Calculated results with some random noise added

diamond cubic silicon (Fd-3m), complex of phosphorus at a substitutional site and phosphorus at a substitutional site; approximate HSE06; transition level above valence band (+1/0) 0.77 eV
monoclinic HfO2 (P21/c), La on Hf's site next to Nb on Hf's site; approximate HSE06; transition level above valence band (+1/0) 0.17 eV